crystal	symmetry	case	method	remark	result
a-Ga–Ge–Te (10 at.% Ga, 22 at.% Ge and 68 at.% Te)	-	-	an ML model of a learned potential	-	ρ_mass 5.3 g/cc
NaPdF5	C2/c	(110) surface	ML-r2SCAN	-	specific surface energy 0.3 J m-2
MgB4(101) (Pnma) covered by MgGeN2(100) (Pna21)	-	-	ML-r2SCAN+rVV10	this method failed a lab check	ideal work of separation (W_sep) 2.6 J m-2
Fm-3m ScSe(100) on P-4m2 HgCdTe2(100) [zincblende (110)], fit 3	-	-	ML-r2SCAN+rVV10	this method failed a lab check	ideal work of separation (W_sep) 0.7 J m-2
single-layer MoS2 with an a-Sn0.7Si0.3O2 overlayer	-	-	ML-r2SCAN with hybrid band edges	a learned potential made the glass; this method failed a lab check	conduction band offset (Sn0.7Si0.3O2 relative to MoS2) -0.8 eV
Y2Mn2Si2C	C2/m	(010) surface	ML-r2SCAN	-	specific surface energy 1.8 J m-2
orthorhombic InRb5Se4	Pmmn, No. 59	-	ML-r2SCAN	-	estimated Eg 2.1 eV
trigonal HfSeS	P3m1, No. 156	-	ML-r2SCAN and r2SCAN+rVV10	-	static εr 28